Estimated by a model fitted to DFT

Cr migration by the vacancy mechanism in SiC [P63mc] (4H, on Si's site, paired with a vacancy of Si, charge 0) was studied in ML-estimated HSE06, where its migration barrier equals 5.99 eV.
Within ML-predicted r²SCAN, Hf diffusing interstitially in bixbyite In2O3 [Ia-3, #206] (2+ charge state) is found to have a migration barrier of 1.9 eV.
Ti diffusing interstitially in cuprite Cu2O [Pn-3m, #224] (4+ charge state) was studied in ML-predicted HSE06, where its migration barrier equals 0.87 eV.
S diffusing interstitially in GaAs (2+ charge state) was studied in ML-predicted r²SCAN, where its migration barrier equals 1.35 eV.
Pt diffusing interstitially in ZnSe (neutral charge state) was studied in ML-r²SCAN, where its migration barrier equals 0.68 eV.
Within ML-r²SCAN, Ni diffusing interstitially in hexagonal La2O3 [P-3m1, #164] (1+ charge state) is found to have a migration barrier of 0.65 eV.
Fe migration by the interstitial mechanism in HfO2 [P21/c] (monoclinic, charge +2) was studied in ML-estimated r²SCAN, where its migration barrier equals 3.45 eV.
Within ML-r²SCAN, V_{Ge}-mediated Cr_{Ge} diffusion in Ge (2+ charge state) is found to have a migration barrier of 1.19 eV.